Estimates, from a fitted model

# ML-estimated a-axis lattice constant [Angstrom]; ML-estimated shear modulus [GPa]; ML-estimated energy of formation [eV/atom]; ML-estimated melting point [kelvin]
Eu0.25Mn0.25Zn0.17Hg0.08In0.17PSe3 (R-3, #148) = 10.35 14 -0.60 993
Zn0.938Cd0.029Ga0.022Cr2Se4 (Fd-3m, #227) = 10.84 33 -0.78 1515
Y2Pd2Mg (P4/mbm) = 7.56 24 -0.77 1335
GaMgLu (P-62m, #189) = 7.34 49 -0.51 1410
B2Mo0.09W0.91 (P63/mmc) = 2.971 220 -0.35 2534
LiZrS1.8Se0.2 (P63/mmc) = 4.275 42 -1.81 1615
MgAl8Co4 (I4/mmm) = 7.32 80 -0.40 1494
GaCoNd2O6 (R-3, #148) = 5.676 80 -2.81 2021
Zn0.855Ta3Cu0.045Se6 (P6322, #182) = 8.60 38 -0.90 1632
Hf0.63C0.37O1.15 (Fm-3m, #225) = 7.12 100 -2.89 2327
Dy7Ge12InIr4 (P4/m, #83) = 10.42 50 -0.78 1636
Ce0.95La0.05S1.915 (Fm-3m, #225) = 7.36 38 -2.18 1930
PdCe2SrO5 (P4/mbm, #127) = 6.67 59 -3.03 2220
TaPCo2 (Fm-3m, #225) = 6.261 100 -0.63 1775
IrCuNbO (P4/nmm, #129) = 3.527 80 -1.05 1666
Ag12Ga4Eu (Im-3, #204) = 9.08 29 -0.14 983
ZnDy2S0.95Se3.05 (Fd-3m) = 11.11 26 -1.79 1690
Mo0.948Pb0.7632Al0.1908Si1.098 (P6222) = 5.795 80 -0.13 1493
BiSrBaS3F (P4/nmm, #129) = 4.435 25 -2.03 1405
Nd2Ti3Ag2O10 (I4/mmm) = 3.897 65 -2.93 1655
FeN13Te6 (R-3, #148) = 9.43 14 0.59 589
Ho6HgSi3B6H2S26 (P6mm, #183) = 10.20 29 -1.17 1233
Mg4Gd8Ba5O21 (I4/m, #87) = 8.24 67 -3.44 2157
Rh7In6Er4 (Im-3m, #229) = 7.56 45 -0.73 1668
Zr2Nd2Te7 (Fd-3m, #227) = 10.28 25 -1.32 1575
Gd6Ge2O (P-3m1, #164) = 6.41 38 -1.23 1773
Fe7Tl6Cd4 (Im-3m, #229) = 6.097 29 0.21 939
AuNb4C3 (P63/mmc, #194) = 3.077 110 -0.58 2443
Yb0.5Y0.5Al7Au3 (R-3c) = 8.82 53 -0.48 1378
Ru3.78Sn0.22 (P63/mmc, #194) = 3.820 160 0.00 2314
Ba2Mg0.94Zn0.06WO6 (Fm-3m, #225) = 8.00 79 -3.01 2190
V2Mg3C3O12 (Ia-3d, #230) = 8.15 54 -2.33 1486